Task: estimate the ML-r2SCAN result for tetragonal Hf₂AgGa₂ (P4/mbm).
Answer: mean sound speed 2.96 km/s

Task: estimate the ML-r2SCAN result for orthorhombic BaCu₂Sn₃ (Cmcm).
Answer: mean sound speed 2.22 km/s

Task: estimate the ML-r2SCAN result for Ta5Si3C (P63/mcm).
Answer: mean sound speed 3.68 km/s

Q: What does ML-r2SCAN give for hexagonal Y₂IrW₃ (P6₃/mmc)?
A: The mean sound speed is 2.59 km/s.

Task: estimate the ML-r2SCAN result for Sc3Cu2PdAl3 (P-62m).
Answer: mean sound speed 3.38 km/s

Q: What does ML-r2SCAN give for tetragonal Ta₂PdPt₉ (P4/mmm)?
A: The mean sound speed is 2.50 km/s.

Q: What does ML-r2SCAN give for Hf2Cu3Al (Pmm2)?
A: The mean sound speed is 2.79 km/s.

Task: estimate the ML-r2SCAN+U result for PmMgO3 (P4/mbm).
Answer: mean sound speed 3.86 km/s

Task: estimate the ML-r2SCAN result for tetragonal PtRh₂Ir (P4/mmm).
Answer: mean sound speed 3.38 km/s

Q: What does ML-r2SCAN give for Ca2Mg3Pd (R-3m)?
A: The mean sound speed is 2.97 km/s.

Q: What does ML-r2SCAN give for monoclinic Hf₂Sc₁₈SiGe₆N₃ (P2)?
A: The mean sound speed is 4.01 km/s.

Q: What does ML-r2SCAN give for orthorhombic Ta₂Mg₃Pd₃ (Pmmm)?
A: The mean sound speed is 2.51 km/s.

Q: What does ML-r2SCAN give for Ca15Sn6Sb2N20 (P21)?
A: The mean sound speed is 3.82 km/s.

Q: What does ML-r2SCAN give for monoclinic Ca₃Au₄Ge₂ (C2/m)?
A: The mean sound speed is 1.99 km/s.

Task: estimate the ML-r2SCAN result for 2H-NaTaS₂.
Answer: mean sound speed 3.37 km/s

Task: estimate the ML-r2SCAN result for Sr2(OH)2BrCl (P3m1).
Answer: mean sound speed 2.34 km/s

Task: estimate the ML-r2SCAN+U result for Mg21Nb2V3O29 (Pna21).
Answer: mean sound speed 5.88 km/s

Q: What does ML-r2SCAN give for YFe7Si4Ge (C2)?
A: The mean sound speed is 4.09 km/s.

Q: What does ML-r2SCAN give for Cu2C (Fm-3m)?
A: The mean sound speed is 3.44 km/s.

Q: What does ML-r2SCAN+rVV10 give for trigonal Si₆H₁₅BrN₃LiO₃ (P31c)?
A: The mean sound speed is 2.52 km/s.

Task: estimate the ML-r2SCAN+U result for trigonal YSnIrO₆ (P3̄1c).
Answer: mean sound speed 3.43 km/s

Q: What does ML-r2SCAN+U give for monoclinic Ca₆Lu₃Mn₂Zn₈Cr₃O₂₈ (C2/c)?
A: The mean sound speed is 3.71 km/s.

Q: What does ML-r2SCAN give for monoclinic Ta₄Zn₃ (C2/m)?
A: The mean sound speed is 2.70 km/s.

Q: What does ML-r2SCAN give for orthorhombic Ni₅GaP₂ (Immm)?
A: The mean sound speed is 3.28 km/s.